# Machine-learning estimates for possibly hypothetical materials

[an ML model of the study of adsorption in HSE06+D4 (starting from r2SCAN's structures)] Fr₃Li₂Nb₂Au₃O₁₀ (R3̄, no. 148), (011̄2) surface plane: ΔE_N* (HSE06+D4) = 2.44 eV
[ML-r2SCAN+rVV10 with HSE06 band edges] monoclinic MoTe₂(001) on a rhombohedral KLaO₂(101̄4) substrate (remark: this method failed a lab check): n-type Schottky barrier height = 4.10 eV